However they are worded, all statements below give machine-learned estimates of the named method's results, not calculations or measurements. Some random noise has been added.

The short answer is that the ML-estimated r2SCAN best-site segregation energy (interface minus semiconductor interior) for TiO2 on Si (001) with B on the Si sublattice at the interface (remark: an idealized interface; a learned potential made the glass) is about -0.4 eV.
With exchange and correlation described by ML-estimated HSE06, the pairing energy for neutral pair from neutral constituents (positive means attraction) for a cobalt-on-germanium substitution neighboring a lithium-on-silicon substitution in zinc blende SiGe (an ordered alloy) is 1.0 eV.
The predicted minimum segregation energy (interface minus semiconductor interior, at the most favourable site) for a single H interstitial where CoSi meets Si (110) (remark: an idealized interface), using ML-estimated r2SCAN, is about -0.9 eV.
If you need the binding energy (positive if they attract) (between neutral defects) for gold at an interstitial site adjacent to a fluorine dopant on an oxygen site in sinoite (disilicon dinitride oxide), ML-estimated HSE06 gives about 3.07 eV.
For a W–Ag defect pair (W<sub>Ge</sub>–Ag<sub>i</sub>) in Ge, we find the ML-estimated HSE06 binding energy (positive if they attract) (between neutral defects) to be about 1.0 eV.
Method: ML-estimated r2SCAN; property: best-site segregation energy (interface minus semiconductor interior); structure: substitutional B on the Si site placed at the Ni3Sn4 (relaxed from COD 2106093)-on-Si (111) interface (remark: an idealized interface); value: -0.6 eV.
We report the ML-estimated r2SCAN interfacial segregation energy for interstitial Au at the TixSi1−xO2 (x = 0.8)/SiGe (001) interface (remark: an idealized interface; a learned potential made the glass) as -1.1 eV.
The predicted best-site segregation energy (interface minus semiconductor interior) for the Nb4N5/Si (001) interface with Al substituting for Si (remark: an idealized interface), using ML-estimated r2SCAN, is -1.2 eV.
